Estimated by a model fitted to DFT

| Compound | Method | Remark | Work of separation [J/m2] |
|---|---|---|---|
| SrCO₃(001) [Pnma] covered by Nb₅Ge₃(101) [I4/mcm] | ML-r2SCAN+rVV10 | this method failed a lab check: work of separation | 1.29 |
| SrV₂O₆(100) [Pnma] covered by ZrO₂(111) [Fm3̄m] | ML-r2SCAN+rVV10 | - | 0.5 |
| SrCl₂(110) [Fm3̄m] covered by SrSnO₃(001) [Pnma] | ML-r2SCAN+rVV10 | - | 0.69 |
| RuGa₂(111) [Fddd] covered by Ca₃SnO(100) [Pm3̄m] | ML-r2SCAN+rVV10 | - | 1.48 |
| interface between Ca(001) and Ca-terminated CaZrO₃(010) | ML-r2SCAN+rVV10 | this method failed a lab check: a work of adhesion's change between two substrates | 0.86 |
| NaCl(110) [Fm3̄m] covered by InGaO₃(0001) [P6₃/mmc] | ML-r2SCAN+rVV10 | - | 0.47 |
| P6/mmm LaCu2(10-10) on Pm-3m CsBr(110) | ML-r2SCAN+rVV10 | this method failed a lab check: work of separation | 0.51 |
| ScCl₃(0001) [R3̄] covered by Zr₂InN(0001) [P6₃/mmc] | ML-r2SCAN+rVV10 | this method failed a lab check: work of separation | 0.44 |
| Ti(0001) [P6₃/mmc] covered by Nb₅Se₄(110) [I4/m] | ML-r2SCAN+rVV10 | - | 2.7 |
| Ni₃S₂(101̄1) [R32] covered by HfRu(100) [Pm3̄m] | ML-r2SCAN+rVV10 | - | 3.5 |
| SnO₂(100) [P4₂/mnm] covered by Ba₃Nb₂O₈(0001) [R3̄m] | ML-r2SCAN+rVV10 | - | 0.53 |
| interface between Y(0001) and AlN(112̄0) | ML-r2SCAN+rVV10 | this method failed its lab check | 2.38 |
| TiIr₃(110) [Pm3̄m] covered by BaMoO₃(110) [Pm3̄m] | ML-r2SCAN+rVV10 | - | 2.95 |
| R-3m LaCuO2(01-12) on Pnma Li3PO4(101) | ML-r2SCAN+rVV10 | - | 0.96 |
| Ni₃P(110) [I4̄] covered by Bi(011̄2) [R3̄m] | ML-r2SCAN+rVV10 | - | 1.51 |
| R-3m RbLaS2(10-14) on Immm RbO(001) | ML-r2SCAN+rVV10 | - | 0.22 |